Surrogate-model predictions

1. wurtzite GaN [P63mc], Cl on N's site next to Y on Ga's site: ML-estimated HSE06 (remark: shallow levels aren't counted) transition level above valence band (+2/0) 3.04 eV
2. wurtzite AlN [P63mc], empty Al lattice site and one N atom in an interstitial position side by side: surrogate HSE06 (remark: shallow levels aren't counted) transition level above valence band (-2/-3) 4.39 eV
3. silicon, Zn occupying one Si site paired with Al occupying one Si site at nearest-neighbour distance: surrogate HSE06 (remark: shallow levels aren't counted) ε(0/-1) referenced to the valence band edge 0.28 eV
4. α-Al2O3 [R-3c], Si on Al's site next to interstitial K: surrogate HSE06 (remark: shallow levels aren't counted) (+2/0) level measured from the valence band maximum 6.19 eV